Output of a DFT surrogate for known or invented materials (not simulated directly):

compound, theory, remark, electron barrier [eV]
Rh(001)–SnO₂(101) (rutile type) interface, ML-r2SCAN+rVV10 with HSE06 band edges, -, 0.27
Nb₃Sb contact on SiGe(001), ML-r2SCAN with HSE06 band edges, this method failed a lab check, 0.57